Surrogate-model predictions

cubic LaH2(110)/tetragonal NbRu(111) interface by surrogate r2SCAN+rVV10 -> work of separation 2.67 J/m²
R-3m CdCN2(01-12) on P42/nmc HfO2(100) by surrogate r2SCAN+rVV10 -> work of separation 1.74 J/m²
tetragonal Co2B(101)/cubic SmRh(100) interface by surrogate r2SCAN+rVV10 -> work of separation 4.14 J/m²
cubic LuPd(110)/cubic VRh3(110) interface by surrogate r2SCAN+rVV10 -> work of separation 4.03 J/m²
cubic LaSn3(100)/tetragonal Nb3Si(100) interface by surrogate r2SCAN+rVV10 -> work of separation 2.47 J/m²
tetragonal Zr2Ni(101)/tetragonal Hf2Si(101) interface by surrogate r2SCAN+rVV10 -> work of separation 4.12 J/m²
cubic NaI(110)/orthorhombic Cs2P3(111) interface by surrogate r2SCAN+rVV10 -> work of separation 0.34 J/m²
cubic TiIr3(100)/rhombohedral Ni3S2(01-12) interface by surrogate r2SCAN+rVV10 -> work of separation 3.83 J/m²